Within ML-r2SCAN, Ac₂CaHO (space group I4̄m2) is found to have an unscreened plasma frequency of 3.0 eV.
Within ML-r2SCAN+rVV10 with HSE06 band edges, C2/m CuAl(001) on P63/mmc BN(0001) (remark: this method failed a lab check) is found to have an n-type SBH of 2.4 eV.